A fitted model's guesses for known or invented materials (not calculations).

CaPd3Bi3 (C2/m, #12)
functional: ML-r²SCAN
bare plasma frequency ω_pl: 3.57 eV

ZnWNi14 (P4/mmm)
functional: ML-r²SCAN
bare plasma frequency ω_pl: 2.83 eV

MnVTe4 (C2/m)
functional: ML-r²SCAN+rVV10
bare plasma frequency ω_pl: 2.92 eV

Tl6In7Te4S3 (Cm, #8)
functional: ML-r²SCAN+rVV10
bare plasma frequency ω_pl: 1.95 eV

ThMgAu2Al (P4/nmm, #129)
functional: ML-r²SCAN
bare plasma frequency ω_pl: 4.32 eV

NiPd6Al (Cmmm, #65)
functional: ML-r²SCAN
bare plasma frequency ω_pl: 4.23 eV

La6Ni23 (Fm-3m, #225)
functional: ML-r²SCAN
plasma energy ħω_p (r2SCAN): 2.05 eV

Ca2Rh3Al5 (Ibam, #72)
functional: ML-r²SCAN
bare plasma frequency ω_pl: 2.89 eV

Hf2Ta3Ti3Ga2W2 (P-6, #174)
functional: ML-r²SCAN
bare plasma frequency ω_pl: 2.82 eV

La2Pt2In (Cmmm)
functional: ML-r²SCAN
bare plasma frequency ω_pl: 4.08 eV

Y7Be3In16Fe2Rh9 (Pm-3m, #221)
functional: ML-r²SCAN, from the Fermi surface
direction-averaged plasma frequency: 2.40 eV

Nd2Ir3Ge5 (Ibam, #72)
functional: ML-r²SCAN
bare plasma frequency ω_pl: 2.50 eV